ML estimates for real and hypothetical materials (not first-principles results).

Q: What does ML-r2SCAN+rVV10 give for P63/mmc WB2(0001) grown on P-6m2 NbN(10-10)?
A: The shortest interfacial contact distance is 2.1 Å.